Approximate values: calculated results with some random noise added.

The approximate HSE06 value of the binding energy (positive if they attract) (Fermi level at mid-gap) for a pair made of aluminum replacing boron and aluminum replacing boron in h-BN (remark: Al_B–Al_B(0) has rearranged away from the named sites) is 0.4 eV.
Result for S for Si in the film (site 23, with 7 Ti, 1 Ge and 1 Si as neighbours) at a contact of amorphous Ti0.50(Si,Ge)0.50 on Si0.5Ge0.5, wide sample 3, approximate r2SCAN (VASP, relaxed) level, shift of the electron barrier: -0.09 eV.
Note on a bilayer with WSTe on top of HfSeS (remark: unreliable, as it has next to no gap): electron barrier from the lower sheet into the upper with approximate r2SCAN+rVV10 with HSE06 band edges is 1.2 eV.
The approximate HSE06 segregation energy (from the interior of Ge) for boron substituted for germanium or silicon at the interface of Ge grown on Si(110) (2D concentration of 1.59×10¹⁴ atoms per cm²) is about 0.16 eV.
Turning to SiO2(101) [P4_12_12]/MoSe2(0001) [P6_3/mmc], the approximate r2SCAN+rVV10 with HSE06 band edges valence offset (film less substrate) amounts to about -4.0 eV.
For the upper bound on the migration barrier (in all three dimensions) of He migration by the interstitial mechanism in SnO2 (P42/mnm, rutile, charge 0), approximate r2SCAN yields 1.62 eV.
The entry for B4C(010) [Cm] on top of BaAgSb(10-12) [P6_3/mmc] records the approximate r2SCAN+rVV10 work of separation as about 1.6 J/m².
The approximate r2SCAN value of the free energy of segregation to grain boundaries for the W host with In solute at T = 750 K is -1.2 eV.
In this work, the transition level above valence band (-1/-2) for Ta on Hf's site next to a vacancy of O in HfZrO4 (Pc, an ordered alloy) at the approximate HSE06 level is 4.56 eV.
The approximate r2SCAN+rVV10 work of separation for InSb(110) [F-43m] on top of P(010) [Cmce] is about 0.6 J/m².
Property: segregation energy (from the interior of Si); system: Li as an interstitial at the interface of Si on Si0.75Ge0.25(001) (1.66×10¹⁴ per cm²) (remark: the alloy is an ordered stand-in); approximate r2SCAN value: about -0.05 eV.
Q: What is the approximate r2SCAN segregation energy at the deepest site for the Al host with Cr solute at T = 850 K? A: about -0.36 eV.
Turning to crystalline Ta3ZrN4 deposited on a-HfO2, interfacial oxygen 7 nm⁻² (remark: a learned potential made the glass), the approximate r2SCAN unrelaxed work of separation amounts to 4.6 J/m².
